Surrogate-model predictions for real and hypothetical materials (not calculations).

ML-r²SCAN run on ClF₃Th (space group #62) finished: hole DOS effective mass = 3.9 m_e
ML-HSE run on CoCu₆F₁₆Zn (space group #186) finished: refr. index = 1.58
ML-r²SCAN run on Sr3Te2O9 (space group P-1) finished: valence-band separation Ev1 − Ev2 = 0.02 eV
ML-r2SCAN+rVV10 run on S₄SiTe (space group #12) finished: predicted derivative of the smallest direct gap with respect to ln V = 1.2 eV
ML-r²SCAN run on N₂OTi₆ (space group #58) finished: average acoustic velocity = 5.5 km s⁻¹
ML-r²SCAN run on Cu₃In₄RuY₂ (space group #115) finished: ρ × λ (worst axis) = 32 ×10⁻¹⁶ Ω m²
ML-r²SCAN run on Ag₅Mg₃Se₁₅Tm₅Zn₂ (space group #11), at 300 K finished: median phonon mean free path for heat conduction = 11 nm
ML-r2SCAN+rVV10 and r2SCAN run on Al₂HgSe₄ (space group #121) finished: largest squared thickness coupling factor = 1.0 %